However they are worded, all statements below give machine-learned estimates of the named method's results, not calculations or measurements. Some random noise has been added.

With exchange and correlation described by ML-predicted r²SCAN, the solute segregation energy (energy with the dopant at its preferred interface site less that with it in the semiconductor) for interstitial O at the SiGe(110) face beneath a layer of YGe (remark: an idealized interface) is -3.2 eV.
For the complex binding energy for neutral pair from neutral constituents (energy released on pairing) of Au_i–Sb_O in hexagonal lanthana, ML-predicted HSE yields 1.2 eV.
This section concerns the Sb_Si substitutional defect in the interfacial region of Ti<sub>3</sub>Au/Si(100) (remark: an idealized interface), whose bulk-to-interface transfer energy (dopant energy at the best interface site minus that in the semiconductor) in ML-predicted r²SCAN is -1.0 eV.
ML-predicted HSE | a complex of a substitutional aluminum dopant and a substitutional fluorine dopant in Si | binding energy (positive if they attract) (between neutral defects) | 1.7 eV
According to ML-predicted r²SCAN, the relaxed separation work for Cr(110) on rutile-type GeO<sub>2</sub>(110) with Cl at 0.17 monolayer coverage trapped beneath the film (remark: not checked against measurements) equals about 0.3 J m⁻².
If you need the work of separation (relaxed separated slabs minus the joined interface, per unit area, with the impurity on its preferred side) for the Nb(110)/Ta<sub>2</sub>C(0001) stack with 8.4 atoms of B per square nanometre between the layers (remark: this method has passed no lab check, and failed one on pairs that react), ML-predicted r2SCAN+rVV10 gives about 6.4 J m⁻².
The ML-predicted HSE number for the binding energy E_b (neutral defects, energy released on pairing) of a substitutional Ag impurity at the B site adjacent to a substitutional F impurity at the As site in zincblende BAs is 3.26 eV.
Note that the ML-predicted r²SCAN segregation energy (negative when the best interface site is more stable than a site inside the semiconductor) for a single C atom replacing Ge at the interface of Ge(100) with an overlayer of Ir (remark: an idealized interface) is about -0.3 eV.
Method: ML-predicted r²SCAN; property: interfacial segregation energy; structure: interstitial vanadium located at the SiGe(110)/LaGe (relaxed from COD 7222537) boundary (remark: an idealized interface); value: -1.9 eV.
Modelling a defect pair of a Pt dopant on a Zn site and a Co dopant on a Zn site in wurtzite ZnO with ML-predicted HSE, one finds that the pairing energy (neutral pair from neutral constituents, positive if bound) is 2.2 eV.
Evaluating the relaxed separation work (lower of the values for leaving the impurity on the film or on the substrate) for Ru(0001) on rutile-type TiO<sub>2</sub>(110) with Zr at 5.2 atoms per nm² where the two meet (remark: not checked against measurements) with ML-predicted r²SCAN gives 2.49 J m⁻².
Result for Sc at an interstitial site next to a C dopant on an O site in rutile germanium dioxide, ML-predicted HSE level, complex binding energy (positive = bound) for neutral defects: 2.8 eV.
The binding energy (positive if they attract) (between neutral defects) for Li on Ge's site next to vanadium on Si's site in zinc-blende SiGe (F-43m, an ordered alloy), according to ML-predicted HSE, is 3.0 eV.
Density functional theory with ML-predicted r2SCAN+rVV10 puts the relaxed work of separation for an overlayer of Ni(001) on baddeleyite-type HfO<sub>2</sub>(-111) with H impurities at 4.6e14 cm⁻² at the buried interface (remark: this method failed a lab check: a work of adhesion's change between two substrates) at 1.43 J m⁻².
ML-predicted r²SCAN interface segregation energy for an interface between Nb<sub>3</sub>Ge and Ge(111) containing interstitial Ni (remark: an idealized interface): about -1.9 eV.
